# Learned estimates of DFT results for materials that may not exist

Calculations on the Ti2Pd–α-Ga2O3 (0001) interface with ML-r²SCAN yield an interface energy of -3.6 J/m². With ML-r²SCAN, we obtain for Pd5In3 on Ge(111) an interface energy of 0.4 J/m². With ML-r²SCAN, we obtain for IrTe2 on Si(001) an interface energy of 0.5 J/m². With ML-r²SCAN, we obtain for the TaSn2–InAlP2 (110) interface an interface energy of 0.9 J/m².